# ML estimates for known or invented materials (not calculations)

MnCoB3 (#63) was studied in ML-r2SCAN meta-GGA (remark: without LO-TO splitting), where its highest optical phonon frequency at Γ equals 922 cm^-1.
CaEuBe2Ag2P4O15 (#1) was studied in ML-PBEsol+U (remark: without LO-TO splitting), where its highest optical phonon frequency at Γ equals 1167 cm^-1.
NiY2Se4O16 (#15) was studied in ML-r²SCAN+U (remark: without LO-TO splitting), where its highest optical phonon frequency at Γ equals 975 cm^-1.
KVWO6 (#19) was studied in ML-r2SCAN meta-GGA (remark: without LO-TO splitting), where its highest optical phonon frequency at Γ equals 1024 cm^-1.
Within ML-r2SCAN meta-GGA, Al2SnO5 (#58) (remark: without LO-TO splitting) is found to have a highest optical phonon frequency at Γ of 924 cm^-1.
CuAlO(PO4) (#14) was studied in ML-r2SCAN meta-GGA (remark: without LO-TO splitting), where its highest optical phonon frequency at Γ equals 1179 cm^-1.
AgTi2O4 (#227) was studied in ML-r2SCAN meta-GGA (remark: without LO-TO splitting), where its highest optical phonon frequency at Γ equals 671 cm^-1.
Within ML-r2SCAN meta-GGA, Sn2WO5 (#12) (remark: without LO-TO splitting) is found to have a highest optical phonon frequency at Γ of 956 cm^-1.
Within ML-r²SCAN+U, SrSm2NiO5 (#3) (remark: without LO-TO splitting) is found to have a highest optical phonon frequency at Γ of 656 cm^-1.
Sc2Ag3AuSe11S (#199) was studied in ML-r²SCAN+rVV10 (remark: without LO-TO splitting), where its highest optical phonon frequency at Γ equals 312 cm^-1.
Ge4O4(O2)3 (C2/m) was studied in ML-r²SCAN+rVV10 (remark: without LO-TO splitting), where its highest optical phonon frequency at Γ equals 1101 cm^-1.
Within ML-r2SCAN meta-GGA, LiNiPSe4 (#2) (remark: without LO-TO splitting) is found to have a highest optical phonon frequency at Γ of 482 cm^-1.
Within ML-r²SCAN+U, Ca7Cd(O2)8 (#1) (remark: without LO-TO splitting) is found to have a highest optical phonon frequency at Γ of 950 cm^-1.
Within ML-r2SCAN meta-GGA, BaSi7Sb10 (P-43m) (remark: without LO-TO splitting) is found to have a highest optical phonon frequency at Γ of 365 cm^-1.
NaCoO2 (#67) was studied in ML-r2SCAN meta-GGA (remark: without LO-TO splitting), where its highest optical phonon frequency at Γ equals 637 cm^-1.
Within ML-r2SCAN meta-GGA, BaCu(CO3)F2 (P63/m) (remark: without LO-TO splitting) is found to have a highest optical phonon frequency at Γ of 1482 cm^-1.